Estimated by a model fitted to DFT

Calculations on one C atom in an interstitial position and the Be_O substitutional defect on neighbouring sites in alpha-BeO with ML-HSE06 yield a Fermi-level-dependent binding energy at the conduction band's bottom of -3.14 eV. With ML-estimated HSE06, we obtain for a single Sn atom replacing Hf with Li occupying one Hf site as its nearest neighbour in monoclinic HfO2 a binding energy (attraction positive) for Li_Hf(+1) + Sn_Hf(0) → Li_Hf–Sn_Hf(+1) of 0.2 eV. With ML-HSE06, we obtain for substitutional Ti on the Ga site paired with a single F interstitial at nearest-neighbour distance in β-Ga2O3 (space group C2/m) a binding energy for E_F pinned at the conduction band's bottom of 0.32 eV. With ML-predicted HSE06, we obtain for the 1NN complex of Ga substituting for C with the Sn_C substitutional defect in diamond a binding energy for all-neutral constituents of 0.13 eV. With ML-HSE06, we obtain for one S atom in place of a host C atom paired with the Li interstitial at nearest-neighbour distance in 4H-SiC (space group P63mc) an energy released by the reaction S_C(0) + Li_i(+1) → S_C–Li_i(+1) of 1.13 eV. Calculations on La on B's site next to P on B's site in BN (space group F-43m) with ML-estimated HSE06 yield a complex binding energy with E_F at mid-gap of 0.35 eV. With ML-HSE06, we obtain for Na on Cu's site next to Zr on Cu's site in cuprite Cu2O a binding energy (positive if they attract) (Na_Cu(0) + Zr_Cu(0) → Na_Cu–Zr_Cu(0)) of 0.19 eV. Calculations on a vacancy of O next to interstitial Ni in c-In2O3 with ML-predicted HSE06 yield an energy gain upon v_O(+1) + Ni_i(0) + e⁻ → v_O–Ni_i(0) of 0.74 eV. Calculations on the Cu_Ga-Ge_Ga complex in cubic GaAs with ML-predicted HSE06 yield a pair binding energy at total charge -1 of 0.58 eV. With ML-estimated HSE06, we obtain for an interstitial Co atom and substitutional Hf on the Al site side by side in wurtzite AlN a binding energy (positive if they attract) (between neutral defects) of 1.19 eV. With estimated HSE06, we obtain for the Hf_Ga-Mg_Ga complex in wurtzite GaN (space group P63mc) a binding energy for E_F pinned at the conduction band's bottom of 0.54 eV. Calculations on the first-neighbour pair formed by Sc occupying one In site and substitutional Si on the Ga site in InGaZnO4 (space group P2/m) (an ordered alloy) with ML-predicted HSE06 yield a binding energy with pair and constituents neutral of 0.06 eV. Calculations on the Sr_Hf-Y_Hf complex in hafnon, HfSiO4 with ML-predicted HSE06 yield a binding energy with the Fermi level at the conduction band's bottom of -0.66 eV. With surrogate HSE06, we obtain for F on O's site next to interstitial Fe in HfZrO4 (space group Pc) (an ordered alloy) an energy released by the reaction F_O(+1) + Fe_i(+1) → F_O–Fe_i(+2) of -0.12 eV. Calculations on the nearest-neighbour pair of the La_Mo substitutional defect and the Li interstitial in 2H-MoS2 (space group P63/mmc) with ML-estimated HSE06 yield a binding energy (positive if they attract) (between neutral defects) of 1.72 eV. With surrogate HSE06, we obtain for the Ca_Zr-O_i complex in monoclinic ZrO2 an energy gain upon Ca_Zr(-2) + O_i(0) → Ca_Zr–O_i(-2) of 0.5 eV. Calculations on a nearest-neighbor pair of a missing Ga atom and Ti at an In site in In0.5Ga0.5As, with In and Ga in alternate (001) planes (the real alloy is mostly random) with surrogate HSE06 yield a binding energy (positive if they attract) (Ti_In(+1) + v_Ga(-3) → Ti_In–v_Ga(-2)) of 0.89 eV. Calculations on a complex of Fe at a La site and an extra, interstitial F atom in hexagonal La2O3 (space group P-3m1) with ML-HSE06 yield a binding energy (attraction positive) for Fe_La(0) + F_i(0) → Fe_La–F_i(0) of 0.62 eV. Calculations on zinc substituting for tin next to substitutional zirconium on the tin sublattice in alpha-SnO with ML-predicted HSE06 yield an energy released by the reaction Zn_Sn(-2) + Zr_Sn(0) → Zn_Sn–Zr_Sn(-2) of 0.07 eV. With ML-predicted HSE06, we obtain for As on O's site next to As on Ti's site in tetragonal SrTiO3 a reaction energy gain for As_O(+1) + As_Ti(+1) → As_O–As_Ti(+2) of 0.58 eV. Calculations on an interstitial Cu atom next to Cu occupying one Mg site in rock-salt MgO with ML-estimated HSE06 yield a binding energy for all-neutral constituents of 3.49 eV. With ML-HSE06, we obtain for Lu on Zn's site next to interstitial Zn in wurtzite ZnO an energy lowering upon pairing, Lu_Zn(+1) + Zn_i(+2) + 2 e⁻ → Lu_Zn–Zn_i(+1) of -0.27 eV. Calculations on interstitial Cr next to interstitial Cr in diamond cubic Si (space group Fd-3m) with ML-predicted HSE06 yield an energy released by the reaction Cr_i(0) + Cr_i(+1) → Cr_i–Cr_i(+1) of 0.83 eV. Calculations on the Ge_Si-Sn_Si complex in β-Si3N4 (space group P63/m) with ML-HSE06 yield an association energy for Ge_Si(0) + Sn_Si(-2) → Ge_Si–Sn_Si(-2) of 0.07 eV. Calculations on the Br_O-Li_Al pair in alpha-Al2O3 with ML-estimated HSE06 yield a binding energy of the -1 complex of 1.71 eV. With surrogate HSE06, we obtain for interstitial K beside Sc in place of one Si atom in α-quartz SiO2 a binding energy of the neutral pair of 7.42 eV. Calculations on a single Ca atom replacing Sc as a nearest neighbour of one Ti atom in place of a host Sc atom in cubic Sc2O3 (space group Ia-3) with estimated HSE06 yield an equilibrium binding energy at the conduction band's bottom of -0.17 eV. With ML-HSE06, we obtain for Ga occupying one P site as a nearest neighbour of the Co interstitial in zinc-blende InP a fixed-charge binding energy for Ga_P(-2) + Co_i(+1) → Ga_P–Co_i(-1) of 0.95 eV. With ML-estimated HSE06, we obtain for the O interstitial in the first coordination shell of Zn on the Ga sublattice in zinc-blende GaP (space group F-43m) a Fermi-level-dependent binding energy at the conduction band's bottom of 0.03 eV. Calculations on the nearest-neighbour pair of Cu at a site normally held by Zn and a single Ca atom replacing Zn in zinc-blende ZnSe (space group F-43m) with estimated HSE06 yield an energy released by the reaction Ca_Zn(0) + Cu_Zn(+1) → Ca_Zn–Cu_Zn(+1) of 0.14 eV. With ML-HSE06, we obtain for the 1NN complex of Nb at a site normally held by Ti with the As-on-O substitution in anatase TiO2 a binding energy with the Fermi level at the host's own trapped hole's level of -0.53 eV. With ML-estimated HSE06, we obtain for substitutional Ga on the W sublattice next to Te on the S site in bulk 2H-WS2 a binding energy of the neutral pair of 0.45 eV.